Surrogate-model predictions

ML-r2SCAN+rVV10 run on Cmcm HfSi2(021) on P-3m1 Mg3Sb2(10-11) (remark: this method failed a lab check: work of separation) finished: work of separation = 0.8 J/m²
ML-r2SCAN+rVV10 run on F-43m CdS(110) on P4/nmm LaOCl(001) finished: work of separation = 0.42 J/m²
ML-r2SCAN+rVV10 run on Pm-3m NiAl(110) on Imm2 Cu2SnTe3(010) finished: work of separation = 1.25 J/m²
ML-r2SCAN+rVV10 run on C2/m Gd3BiO3(20-1) on P6_3mc PbI2(0001) [4H polytype] finished: work of separation = 0.81 J/m²
ML-r2SCAN+rVV10 run on P4/nmm BaHI(001) on I4/mmm Ba2ZrO4(001) finished: work of separation = 0.22 J/m²
ML-r2SCAN+rVV10 run on Cmcm Zr3AlN(010) on Cmcm FeAl6(001) finished: work of separation = 3.69 J/m²
ML-r2SCAN+rVV10 run on P-3m1 Ta2C(0001) on R3c BiAlO3(11-20) (remark: this method failed a lab check: work of separation) finished: work of separation = 3.81 J/m²
ML-r2SCAN+rVV10 run on Pnma Ir2Si(001) on Pnnm CaBr2(110) (remark: this method failed a lab check: work of separation) finished: work of separation = 0.47 J/m²
ML-r2SCAN+rVV10 run on P63/mmc Be(10-11) on I-42d MgGeAs2(110) (remark: this method failed a lab check: work of separation) finished: work of separation = 1.46 J/m²
ML-r2SCAN+rVV10 run on R-3m RbSmO2(0001) on Imma BaPbO3(110) finished: work of separation = 0.95 J/m²
ML-r2SCAN+rVV10 run on Pm-3m NdHg(100) on P-42_1c Pd4Se(001) finished: work of separation = 4.1 J/m²
ML-r2SCAN+rVV10 run on Pnnm FeP2(101) on Fm-3m BaO(100) finished: work of separation = 1.09 J/m²
ML-r2SCAN+rVV10 run on Fm-3m Co(100) on Pmc2_1 AlInN2(100) [wurtzite (11-20)] (remark: this method failed a lab check: work of separation) finished: work of separation = 2.35 J/m²
ML-r2SCAN+rVV10 run on R3m RbIO3(11-20) on Pnma Ca2Sn(100) finished: work of separation = 1.27 J/m²
ML-r2SCAN+rVV10 run on Ru(0001) on a Si-terminated RuSi(111) (caesium chloride structure) substrate (remark: this method has passed no lab check, and failed one on pairs that react) finished: work of separation = 4.63 J/m²
ML-r2SCAN+rVV10 run on Pm-3m HfIr3(100) on I4_1/amd YSi2(103) finished: work of separation = 5.82 J/m²
ML-r2SCAN+rVV10 run on Cu(111) on a Ta3N5(110) (pseudobrookite structure) substrate (remark: this method failed its lab check) finished: work of separation = 1.54 J/m²
ML-r2SCAN+rVV10 run on Pm-3m NdB6(111) on Pm-3m BaNbO3(100) finished: work of separation = 1.52 J/m²
ML-r2SCAN+rVV10 run on Pbcn W2C(101) on Fm-3m SrF2(111) (remark: this method failed a lab check: work of separation) finished: work of separation = 0.95 J/m²
ML-r2SCAN+rVV10 run on I4_1/amd Sn(100) on R-3m SrCN2(01-12) (remark: this method failed a lab check: work of separation) finished: work of separation = 0.4 J/m²
ML-r2SCAN+rVV10 run on Pm-3m BaNbO3(110) on I4_1/amd YSi2(001) finished: work of separation = 1.14 J/m²
ML-r2SCAN+rVV10 run on R3c BiAlO3(11-20) on Pm-3m SrMnO3(110) finished: work of separation = 3.06 J/m²
ML-r2SCAN+rVV10 run on Pm-3m BaSnO3(100) on Ima2 Ba2In2O5(100) finished: work of separation = 2.37 J/m²
ML-r2SCAN+rVV10 run on Pnma FeB(110) on Fm-3m Pd(100) finished: work of separation = 3.81 J/m²
ML-r2SCAN+rVV10 run on Cmcm TaB(010) on F-43m AlP(110) (remark: this method failed a lab check: work of separation) finished: work of separation = 3.19 J/m²
ML-r2SCAN+rVV10 run on Pnma PtSi(101) on R3m InSe(0001) (remark: this method failed a lab check: work of separation) finished: work of separation = 0.49 J/m²
ML-r2SCAN+rVV10 run on P-6m2 WC(10-10) on P-3m1 Ti2O(01-11) finished: work of separation = 5.17 J/m²
ML-r2SCAN+rVV10 run on P6_3/mmc Mg(10-10) on R-3m RbSmO2(0001) (remark: this method failed a lab check: work of separation) finished: work of separation = 0.23 J/m²
ML-r2SCAN+rVV10 run on Ir(001) on RuO2(100) (rutile structure) (remark: this method has passed no lab check, and failed one on pairs that react) finished: work of separation = 2.89 J/m²
ML-r2SCAN+rVV10 run on Pnnm Pd2B(010) on Fm-3m Cu(110) finished: work of separation = 2.71 J/m²
ML-r2SCAN+rVV10 run on Pnma YF3(010) on P2/c ScTaO4(110) finished: work of separation = 1.07 J/m²
ML-r2SCAN+rVV10 run on P-3m1 Co2AlSi2(0001) on P-6m2 TaN(10-11) finished: work of separation = 3.58 J/m²